A fitted model's guesses for real and hypothetical materials

Task: estimate the ML-r2SCAN with HSE06 band edges result for a Mo<sub>2</sub>N contact on AlGaN<sub>2</sub>(000-1) (remark: this method failed a lab check).
Answer: electron barrier height 2.35 eV

Q: What does ML-r2SCAN+rVV10 with HSE06 band edges give for Rb<sub>2</sub>S<sub>3</sub>(110) (Cmc2<sub>1</sub>) deposited on Mg<sub>3</sub>NF<sub>3</sub>(100) (Pm-3m)?
A: The hole barrier from Rb<sub>2</sub>S<sub>3</sub> into Mg<sub>3</sub>NF<sub>3</sub> is 1.37 eV.

Task: estimate the ML-r2SCAN+rVV10 with HSE06 band edges result for an Au(100) (Fm-3m)/SrTe(100) (Fm-3m) Schottky contact (remark: this method failed a lab check).
Answer: electron barrier height 0.94 eV

Q: What does ML-DFT-r2SCAN give for the Pt impurity in W at T = 550 K?
A: The grain boundary segregation free energy is -1.75 eV.

Task: estimate the ML-HSEsol result for RbBiHgSe3 in Cmcm.
Answer: ΔE<sub>f</sub> -0.64 eV atom⁻¹

Q: What does ML-HSE06+SOC give for the interface of In<sub>0.6875</sub>Al<sub>0.3125</sub>As<sub>0.9375</sub>P<sub>0.0625</sub> with In<sub>x</sub>Ga<sub>1−x</sub>As (x = 0.6875) grown on In<sub>0.275</sub>Al<sub>0.725</sub>As(110) (remark: this method failed a lab check)?
A: The electron barrier from In<sub>0.6875</sub>Al<sub>0.3125</sub>As<sub>0.9375</sub>P<sub>0.0625</sub> into In<sub>0.6875</sub>Ga<sub>0.3125</sub>As is -0.39 eV.

Task: estimate the ML-r2SCAN+rVV10 result for triclinic V<sub>3</sub>O<sub>6</sub>(AsO<sub>4</sub>) in P-1.
Answer: m<sub>e</sub>* 3.1 m_e

Q: What does ML-r2SCAN with HSE06 band edges give for a substitutional Ni impurity at the Y site in monoclinic LaY<sub>7</sub>O<sub>12</sub> in C2/c (Δμ at the growth limit of lowest defect ΔH<sub>f</sub>) (remark: further charges may be stable)?
A: The midgap formation energy is 1.76 eV.